Surrogate-model predictions

Within ML-r2SCAN+rVV10, a film of orthorhombic Ba2ZnAs2(010) on rock-salt magnesium oxide (100) is found to have a W_sep of 0.46 J/m^2.
Within ML-r2SCAN+rVV10, a film of cubic Pd13Te3(100) on PbFCl-type lanthanum fluorosulfide (001) (remark: this method failed a lab check: work of separation) is found to have a W_sep of 1.55 J/m^2.
Within ML-r2SCAN+rVV10, P21/m Ta2Se3(10-1) on Fd-3m Si(111) (remark: this method failed a lab check: work of separation) is found to have a W_sep of 1.15 J/m^2.
a film of hexagonal niobium diboride (10-11) on rutile ruthenium dioxide (100) was studied in ML-r2SCAN+rVV10, where its W_sep equals 3.2 J/m^2.
Fm-3m Th(100) on Fd-3m Si(100) was studied in ML-r2SCAN+rVV10 (remark: this method failed a lab check: work of separation), where its W_sep equals 2.66 J/m^2.
Fm-3m Pd(110) on I4/mmm Y2BiO2(001) was studied in ML-r2SCAN+rVV10, where its W_sep equals 3.7 J/m^2.
Within ML-r2SCAN+rVV10, a film of rhombohedral La4Ti3O12(0001) on trigonal CaMg2Bi2(0001) is found to have a W_sep of 1.12 J/m^2.
Within ML-r2SCAN+rVV10, a film of tetragonal iron platinum (100) on rhombohedral Ge4As2Te7(0001) (remark: this method failed a lab check: work of separation) is found to have a W_sep of 1.74 J/m^2.
Within ML-r2SCAN+rVV10, Fd-3m LaNi2(110) on Cmc21 Si2N2O(110) (remark: this method failed a lab check: work of separation) is found to have a W_sep of 2.86 J/m^2.
Within ML-r2SCAN+rVV10, a film of tantalum nitride (11-20) (P-6m2) on cubic LaNi2(111) is found to have a W_sep of 3.36 J/m^2.
Within ML-r2SCAN+rVV10, a film of A15 trichromium silicide (100) on cubic TaIr3(100) is found to have a W_sep of 5.23 J/m^2.
a film of trigonal silver subfluoride (10-10) on δ-Ni2Si(001) was studied in ML-r2SCAN+rVV10, where its W_sep equals 2.16 J/m^2.
Within ML-r2SCAN+rVV10, a film of orthorhombic magnesium tetraboride (100) on tetragonal barium triselenide (100) is found to have a W_sep of 1.11 J/m^2.
Within ML-r2SCAN+rVV10, a film of cubic lanthanum monotelluride (100) on palmierite-type strontium orthovanadate (01-12) (remark: this method failed a lab check: work of separation) is found to have a W_sep of 0.91 J/m^2.
a film of bcc lithium(111) on orthorhombic titanium digermanide (010) was studied in ML-r2SCAN+rVV10, where its W_sep equals 1.93 J/m^2.
Within ML-r2SCAN+rVV10, P21/c Mg3P2O8(011) on P21 HfZrO4(102) [ferroelectric hafnia (210)] is found to have a W_sep of 1.24 J/m^2.
a film of AlB2-type ThNi2(10-11) on orthorhombic Sr2PdO3(001) was studied in ML-r2SCAN+rVV10 (remark: this method failed a lab check: work of separation), where its W_sep equals 1.44 J/m^2.
Within ML-r2SCAN+rVV10, a film of 1T'-MoTe2(001) on tetragonal Ba2ZnN2(101) (remark: this method failed a lab check: work of separation) is found to have a W_sep of 0.5 J/m^2.
Within ML-r2SCAN+rVV10, a film of orthorhombic platinum silicide (100) on orthorhombic SrSn(001) is found to have a W_sep of 1.96 J/m^2.
Within ML-r2SCAN+rVV10, a film of α-Mg3Sb2(10-11) on PbFCl-type barium hydride chloride (101) is found to have a W_sep of 0.68 J/m^2.
a film of body-centered tetragonal indium(101) on bcc niobium(110) was studied in ML-r2SCAN+rVV10, where its W_sep equals 2.65 J/m^2.
Within ML-r2SCAN+rVV10, P42/mnm RuO2(101) on P212121 BaGeO3(001) (remark: this method failed a lab check: work of separation) is found to have a W_sep of 1.09 J/m^2.
a film of cubic TiW(111) [bcc (111)] on cubic zinc selenide (110) was studied in ML-r2SCAN+rVV10 (remark: this method failed a lab check: work of separation), where its W_sep equals 2.41 J/m^2.
Within ML-r2SCAN+rVV10, a film of A15 Nb3Au(100) on hexagonal zinc oxide (10-10) (remark: this method failed a lab check: work of separation) is found to have a W_sep of 2.91 J/m^2.
Pmmn RuB2(110) on Pnma Cr3C2(001) was studied in ML-r2SCAN+rVV10, where its W_sep equals 4.67 J/m^2.
Within ML-r2SCAN+rVV10, a film of tetragonal Hf2Ge(112) on chalcopyrite CaGeN2(101) (remark: this method failed a lab check: work of separation) is found to have a W_sep of 3.4 J/m^2.
Within ML-r2SCAN+rVV10, a film of bcc cesium(110) on trigonal ThCu2P2(0001) (remark: this method failed a lab check: work of separation) is found to have a W_sep of 0.83 J/m^2.
I4/mmm In(110) on P63/mmc RhTe(10-10) was studied in ML-r2SCAN+rVV10, where its W_sep equals 1.41 J/m^2.
Within ML-r2SCAN+rVV10, a film of fluorite-type nickel disilicide (111) on hexagonal ruthenium(10-10) is found to have a W_sep of 4.05 J/m^2.
a film of D022 NbGa3(001) on tetragonal tin(110) was studied in ML-r2SCAN+rVV10, where its W_sep equals 1.87 J/m^2.
a film of cubic YPt3(100) on cubic cesium lead bromide (100) was studied in ML-r2SCAN+rVV10 (remark: this method failed a lab check: work of separation), where its W_sep equals 1.41 J/m^2.
Within ML-r2SCAN+rVV10, Fm-3m Ag(111) on P6/mmm TaB2(0001) is found to have a W_sep of 3.11 J/m^2.